Machine-learning estimates, not calculations

| crystal | case | theory | migration barrier [eV] |
|---|---|---|---|
| zinc-blende CdTe | W diffusing interstitially, +2 charge state | surrogate HSE | 1.13 |
| rhombohedral LiTaO3 | Hf diffusing interstitially, +2 charge state | estimated r²SCAN | 1.97 |
| zinc-blende InP | I diffusing interstitially, +3 charge state | ML-estimated r²SCAN | 1.56 |
| orthorhombic Si2N2O | vanadium diffusing interstitially, +1 charge state | ML-predicted r²SCAN | 0.52 |